Predictions of a model fitted to DFT for materials that may not exist:

Q: What does ML-r2SCAN+rVV10 give for SnCaSeI (P-3m1, #164)?
A: The rigidity modulus is 11.5 GPa.

Task: estimate the ML-r2SCAN+rVV10 with HSE06 band edges result for a Ru(10-10) contact to ML GaSe (remark: this method failed a lab check).
Answer: ΦBn 0.97 eV

Q: What does an ML model of the study of a defect (r2SCAN+rVV10, against HSE06's band edges) give for the point defect H_i in carbon dioxide (Pa-3, #205) (remark: further charges may be stable)?
A: The E_f(defect) at EF = (EV + EC)/2 for the most favorable chemical potentials is 2.49 eV.

Task: estimate the ML-r2SCAN result for La2FeSi3Ge3Os (P3m1).
Answer: ωp 2.31 eV

Q: What does ML-HSE06+SOC give for In0.8125Al0.1875As/InAs0.9375Sb0.0625 on InP(001) (remark: this method failed a lab check)?
A: The CBM of InAs0.9375Sb0.0625 relative to In0.8125Al0.1875As is -0.27 eV.

Q: What does ML-HSE06 give for the (010) surface of AgScCr2O8·2H2O (P-1, #2) (from the bulk band edges)?
A: The ionization potential is 7.31 eV.

Task: estimate the ML-r2SCAN+rVV10 result for the (010) surface of Hg5In2Al2SrS12 (Cm, #8).
Answer: ionization potential 6.15 eV

Task: estimate the ML-r2SCAN result for H62B26Si12 glass (mass density 2.455 g cm⁻³) (remark: a learned potential made the glass).
Answer: zero-frequency dielectric constant 10.2

Task: estimate the ML-r2SCAN result for Ag2SrBaP2 (P-3m1, #164) (at T = 300 K).
Answer: isotope-pure lattice thermal conductivity (LTC) 3.3 W/mK

Q: What does ML-r2SCAN+U give for BiCoF6 (P-1)?
A: The me* is 21.5 mₑ.

Q: What does ML-r2SCAN give for Ge49Se12S39 glass (at.%) (remark: a learned potential made the glass)?
A: The zero-frequency dielectric constant is 17.7.

Q: What does ML-HSE06 give for Si0.86Ti0.1Ta0.04O1.096N0.616 glass (remark: a learned potential made the glass)?
A: The predicted gap with tail states is 3.12 eV.